Estimates, from a fitted model

For each compound: ML-estimated bandgap [electron volts]; ML-estimated enthalpy of formation [eV per atom]; ML-estimated high-frequency dielectric constant
KNdGeS4: 3.2 -1.48 4.93
PbBrCl: 4.0 -1.12 5.4
Zn2In2Rh4Se3S8: 1.3 -0.66 9.9
KGd3HgAs4: 0.56 -1.11 11.7
LuIn3S5.95Se0.05: 1.4 -1.11 7.2
MoTeO6: 2.8 -1.48 5.2
Mg0.97Zn0.03N2: 2.9 -0.31 4.05
CsGe0.96Si0.04B3O7: 5.8 -2.50 2.54